# Neural-network predictions (not simulated directly)

ML-r²SCAN run on amorphous SiO2/HfO2 with a dipole layer of Ce oxide (remark: a learned potential made the glass; this method failed a lab check; the HfO2 is largely crystalline) finished: shift in threshold voltage = -0.486 V
ML-r²SCAN run on SiO2/HfO2 (amorphous, oxide dipole layer with Ti/Nd = 75/25) (remark: a learned potential made the glass; this method failed a lab check; the HfO2 is largely crystalline) finished: shift in threshold voltage = -0.186 V